Estimated by a model fitted to DFT

| crystal | theory | remark | work of separation per unit area [J m-2] |
|---|---|---|---|
| NbSi2 (10-10)/ScAlN2 (010) [wurtzite (10-10)] stack | estimated r2SCAN+rVV10 | this method failed a lab check: work of separation | 3 |
| Cs2S (100)/MgTi2O5 (110) stack | estimated r2SCAN+rVV10 | - | 0.46 |
| NbB (010)/Ag3PSe4 (010) stack | estimated r2SCAN+rVV10 | this method failed a lab check: work of separation | 2.81 |
| PtAl (100)/Pb (110) stack | estimated r2SCAN+rVV10 | - | 1.62 |
| NdMg2 (111)/Pt6Si5 (001) stack | estimated r2SCAN+rVV10 | - | 3.49 |
| P63/mmc PtSb(10-10) on Pm-3m SrTiO3(100) | estimated r2SCAN+rVV10 | this method failed a lab check: work of separation | 0.52 |
| TiTc (100)/PtIn2 (110) stack | estimated r2SCAN+rVV10 | - | 2.91 |
| TaTe2 (20-1)/monoclinic MoO2 (10-1) stack | estimated r2SCAN+rVV10 | - | 0.37 |
| LiO (11-20)/trigonal Si3N4 (10-10) stack | estimated r2SCAN+rVV10 | - | 2.92 |
| InPO4 (011)/InGaN2 (010) [wurtzite (10-10)] stack | estimated r2SCAN+rVV10 | - | 1.59 |
| Pm-3m TbZn(110) on P4132 Nb3Al2C(110) | estimated r2SCAN+rVV10 | - | 3.07 |
| ZrPtGe (001)/InSb (100) stack | estimated r2SCAN+rVV10 | this method failed a lab check: work of separation | 2.03 |